ML-DFT-r2SCAN gives the Sr_Ti + Ti_Sr antisite pair in strontium orthotitanate in #139 (charge: 0) a total energy change on exchanging the positions of two nearby atoms of 5.8 eV.
ML-r²SCAN+rVV10 predicts that the Ba_Y + Y_Ba antisite pair in BaSrY$_{2}$S$_{5}$ in #62 (charge: 0) has a total energy change on exchanging the positions of two nearby atoms of 2.1 eV.
ML-DFT-r2SCAN predicts that the Si_Nb + Nb_Si antisite pair in Nb$_{8}$V$_{4}$In$_{3}$Si$_{3}$C$_{6}$ in #164 (charge: 0) has a total energy change on exchanging the positions of two nearby atoms of 3.2 eV.
ML-DFT-r2SCAN predicts that the Ag_Ca + Ca_Ag antisite pair in CaAg in #63 (charge: 0) has a total energy change on exchanging the positions of two nearby atoms of 2.0 eV.
ML-r²SCAN+rVV10 predicts that the As_Al + Al_As antisite pair in Al$_{3}$Ge$_{2}$As$_{3}$ in #81 (charge: 0) has a total energy change on exchanging the positions of two nearby atoms of 2.9 eV.
ML-DFT-r2SCAN gives one tungsten and one boron atom with their lattice sites swapped in W2MoMnB4 in Pmm2, #25 (charge: 0) a total energy change on exchanging the positions of two nearby atoms of 4.4 eV.
ML-DFT-r2SCAN predicts that Ge and Pt on each other's sites in Ba2PtGe3 in Fmmm (charge: 0) has a total energy change on exchanging the positions of two nearby atoms of 0.7 eV.
ML-DFT-r2SCAN predicts that the Pd_Ba + Ba_Pd antisite pair in BaPd$_{3}$Sn$_{2}$ in #183 (charge: 0) has a total energy change on exchanging the positions of two nearby atoms of 3.3 eV.
ML-DFT-r2SCAN predicts that Co and N on each other's sites in CoN in F-43m (charge: 0) has a total energy change on exchanging the positions of two nearby atoms of 5.3 eV.
ML-r²SCAN+rVV10 gives the Te_Tl + Tl_Te antisite pair in TlCuTeS$_{3}$ in #198 (charge: 0) a total energy change on exchanging the positions of two nearby atoms of 1.2 eV.
ML-DFT-r2SCAN predicts that Si and Ac on each other's sites in AcSi2 in P42/mmc (charge: 0) has a total energy change on exchanging the positions of two nearby atoms of 5.0 eV.
ML-r²SCAN+rVV10 predicts that the Ga_In + In_Ga antisite pair in InGa$_{7}$As$_{8}$ in #216 (charge: 0) has a total energy change on exchanging the positions of two nearby atoms of -0.2 eV.
ML-DFT-r2SCAN gives the W_K + K_W antisite pair in K$_{2}$Te$_{6}$Mo$_{3}$W$_{3}$ in #139 (charge: 0) a total energy change on exchanging the positions of two nearby atoms of 5.0 eV.
ML-DFT-r2SCAN gives the Ir_Ge + Ge_Ir antisite pair in BaIrGe$_{3}$ in #63 (charge: 0) a total energy change on exchanging the positions of two nearby atoms of 1.4 eV.
ML-r²SCAN+U gives the Fe_Cs + Cs_Fe antisite pair in Cs$_{2}$FeF$_{5}$ in #15 (charge: 0) a total energy change on exchanging the positions of two nearby atoms of 3.2 eV.
ML-DFT-r2SCAN predicts that the Ag_Si + Si_Ag antisite pair in Ag$_{2}$SiS$_{3}$ in #9 (charge: 0) has a total energy change on exchanging the positions of two nearby atoms of 2.5 eV.